Machine-learning estimates, not calculations

3C-SiC (F-43m), B on C's site next to Be on Si's site by surrogate DFT-HSE06 -> pair binding energy ((B_{C}-Be_{Si})⁰ from B_{C}⁰ + Be_{Si}⁰, energy released on pairing) 1.7 eV
alpha-Al2O3 (R-3c), Hf on Al's site next to Nb on Al's site by estimated DFT-HSE06 -> pair binding energy ((Hf_{Al}-Nb_{Al})⁻ from Hf_{Al}⁰ + Nb_{Al}⁻, energy released on pairing) 1.84 eV
GaAs, Zn replacing Ga next to W replacing Ga by ML-DFT-HSE06 -> pair binding energy ((W_{Ga}-Zn_{Ga})⁻ from W_{Ga}⁰ + Zn_{Ga}⁻, energy released on pairing) 0.07 eV
HfO2 (#29), H in an interstitial position next to Li replacing Hf by estimated DFT-HSE06 (remark: shallow levels aren't counted) -> ε(2-/4-) − Ev 4.81 eV